Estimates, from a fitted model

# ML-estimated formation enthalpy [eV/atom]; ML-estimated rigidity modulus [GPa]
W7Zr3: -0.04, 95
AuEu: -0.8, 19.6
Sm3S5: -2.3, 40.6
P2S3: -0.25, 11.0
RuWO4 (No. 60): -1.7, 87
CuMgN2: -0.21, 54
Bi2BeCl8: -1.2, 8.4
PtWS5: -0.46, 20.2